Formula; Space group; System; Method; Ionization potential [eV]
orthorhombic NiPtO3; Pmma; (201) slab, from the bulk band edges; ML-HSE06; 6.9
monoclinic SrGdAgS3; C2/m; (010) slab, from the bulk band edges; ML-HSE06; 4.7
trigonal Pb2HfS4; P31c; (10-10) slab, from the bulk band edges; ML-HSE06; 5.5
Eu3WO6(BO3); P63; (11-20) surface, from the bulk band edges; ML-HSE06; 6.8
orthorhombic SrZrSe3; Pnma; (100) slab, from the bulk band edges; ML-HSE06; 5.9
trigonal Co4Ta2O9; P-3c1; (10-11) slab, from the bulk band edges; ML-HSE06; 6.8
orthorhombic InGaSb4; Cmc21; (131) slab, from the bulk band edges; ML-HSE06; 4.7
triclinic CaNi2(PO4)2; P-1; (001) slab, from the bulk band edges; ML-HSE06; 7.6
rhombohedral LaPdO2; R-3m; (02-21) slab, from the bulk band edges; ML-r2SCAN; 4.1
orthorhombic Ra15Na2Np2Te5Se14; Pbcn; (110) slab, from the bulk band edges; ML-HSE06; 4.0
triclinic Ag10Si4O13; P-1; (010) slab, from the bulk band edges; ML-HSE06; 6.5
CdMnFe4O8; F-43m; (110) surface, from the bulk band edges; ML-HSE06; 6.0